- Mg4Zn2Te4SeS (Pbam): ML-r²SCAN (remark: without LO-TO splitting) highest zone-center phonon 339 cm-1
- Bi2Te (Cmcm): ML-r²SCAN+rVV10 (remark: without LO-TO splitting) highest zone-center phonon 127 cm-1
- BaSrMnTe3 (Cmcm): ML-r²SCAN+rVV10 (remark: without LO-TO splitting) highest zone-center phonon 192 cm-1
- chlorosodalite (Na4Al3Si3O12Cl): ML-r²SCAN (remark: without LO-TO splitting) highest zone-center phonon 1077 cm-1
- Ra2ZnO3 (C2/c): ML-r²SCAN (remark: without LO-TO splitting) highest zone-center phonon 590 cm-1
- LiGaTiZrO6 (Cm): ML-GGA-PBEsol (remark: without LO-TO splitting) highest zone-center phonon 761 cm-1
- Ra6AlGaN6 (Pbca): ML-r²SCAN (remark: without LO-TO splitting) highest zone-center phonon 659 cm-1
- Sr3LuRhW2O12 (R-3c): ML-r²SCAN (remark: without LO-TO splitting) highest zone-center phonon 873 cm-1
- KLiTmF5 (P21/c): ML-r²SCAN (remark: without LO-TO splitting) highest zone-center phonon 553 cm-1
- Hf3Mg4ZrBe12N16 (P1): ML-r²SCAN (remark: without LO-TO splitting) highest zone-center phonon 892 cm-1
- KTl2InS4 (P3121): ML-r²SCAN+rVV10 (remark: without LO-TO splitting) highest zone-center phonon 332 cm-1
- Sm2MgHfO6 (P21/c): ML-HSE (remark: without LO-TO splitting) highest zone-center phonon 692 cm-1
- HfW3Fe8 (P3m1): ML-r²SCAN (remark: without LO-TO splitting) highest zone-center phonon 403 cm-1
- Ca7ScTiSb8Au7 (P-62m): ML-r²SCAN (remark: without LO-TO splitting) highest zone-center phonon 226 cm-1
- Li7SbTe2 (Imm2): ML-r²SCAN+rVV10 (remark: without LO-TO splitting) highest zone-center phonon 406 cm-1
- In3Ga5O12 (Ia-3d): ML-PBE0 (remark: without LO-TO splitting) highest zone-center phonon 799 cm-1
- CuZnO2 (R-3m): ML-r²SCAN+U (remark: without LO-TO splitting) highest zone-center phonon 593 cm-1
- CdZnS2 (R3m): ML-r²SCAN+rVV10 (remark: without LO-TO splitting) highest zone-center phonon 319 cm-1
- Ba2EuAlO5 (P21): ML-r²SCAN (remark: without LO-TO splitting) highest zone-center phonon 780 cm-1
- Ba2BNbO6 (Fm-3m): ML-r²SCAN (remark: without LO-TO splitting) highest zone-center phonon 977 cm-1
- Sr2MgIn2O6 (C2/m): ML-r²SCAN (remark: without LO-TO splitting) highest zone-center phonon 567 cm-1
- NaCaTlSnBr6 (P21): ML-r²SCAN+rVV10 (remark: without LO-TO splitting) highest zone-center phonon 213 cm-1
- PdOsBi2 (I-42d): ML-HSE06+D3 (remark: without LO-TO splitting) highest zone-center phonon 203 cm-1
- TbOBr (R-3m): ML-r²SCAN+rVV10 (remark: without LO-TO splitting) highest zone-center phonon 496 cm-1